A fitted model's guesses for real and hypothetical materials (not first-principles results):

formula	symmetry	method	result
Bi8 Cu1 La15 Mn3 Zr5	No. 160	ML-r²SCAN+rVV10	plasma frequency 1.57 eV
MoTi12	I4/mmm	ML-r²SCAN	plasma frequency 2.26 eV
Zn6Au2NS	P21/c	ML-r²SCAN+rVV10	plasma frequency 3.48 eV
HfSc2Bi2N	P21/m	ML-r²SCAN+rVV10	plasma frequency 2.80 eV
Y3Nb5Sn4Ir6Rh6	Amm2	ML-r²SCAN	plasma frequency 2.17 eV
B1 Ca2 Pd6	No. 225	ML-r²SCAN	plasma energy in r2SCAN 3.98 eV
Al4 Hf5 Ru2 Ta3 Zr1	No. 35	ML-r²SCAN	plasma frequency 2.72 eV
C1 In4 N3 Tm9 Zn3	No. 221	ML-r²SCAN+rVV10	plasma frequency 2.00 eV
Cu1 Ge1 La3	No. 12	ML-r²SCAN	plasma frequency 1.94 eV
Ge2 Rh3 Sn1	No. 191	ML-r²SCAN, from the Fermi surface	mean plasma frequency 5.71 eV
MnCo2Al3	P-3c1	ML-r²SCAN	plasma frequency 3.78 eV
Ca1 Mg16 Sr2	No. 160	ML-r²SCAN	plasma frequency 3.66 eV
S3 Se3 Y5	No. 12	ML-r²SCAN+rVV10	plasma frequency 4.00 eV
Ca5 Pt1 Zn2	No. 55	ML-r²SCAN	plasma frequency 2.85 eV
CuGeTe2	C2/m	ML-r²SCAN	plasma frequency 4.03 eV
Hf4 Ni3 Ti1	No. 25	ML-r²SCAN	plasma frequency 2.80 eV
Al2 Ba1 Pd4 Y1	No. 187	ML-r²SCAN	plasma frequency 4.85 eV
In3 Ni1 Pt3 Zn2	No. 47	ML-r²SCAN	plasma frequency 6.21 eV
Na3Bi10Te6Se3	P63mc	ML-r²SCAN, from the Fermi surface	mean plasma frequency 1.76 eV
C1 Cr3 Nb3	No. 227	ML-r²SCAN	plasma frequency 1.96 eV
LaNiAl3	Pnma	ML-r²SCAN	plasma frequency 3.13 eV
ScAuZn	Cm	ML-r²SCAN	plasma frequency 4.02 eV
C18 Sc3 Ti10 Zr5	No. 12	ML-r²SCAN	plasma frequency 3.23 eV
Ga12 La1 Sm2 Sn6	No. 125	ML-r²SCAN	plasma frequency 4.18 eV
Cu1 Ga2 Hf1 Ir2 Mg1 Nb1	No. 12	ML-r²SCAN	plasma frequency 2.46 eV
Ca3 Ga6 Mg25 Sn4 Y2	No. 139	ML-r²SCAN	plasma frequency 2.90 eV
Al1 Ir1 Ti1	No. 83	ML-r²SCAN	plasma frequency 1.94 eV
Fe8 Ni4 Rh3 W1	No. 123	ML-r²SCAN	plasma frequency 4.03 eV
Al6 Cr1 Cs4 S8 V2	No. 15	ML-r²SCAN	plasma frequency 0.93 eV
Ir1 Sb1	No. 194	ML-r²SCAN	plasma frequency 6.75 eV
Hf12 In1 Pd6	No. 204	ML-r²SCAN	plasma frequency 2.13 eV
VRe	Cmmm	ML-r²SCAN	plasma frequency 5.93 eV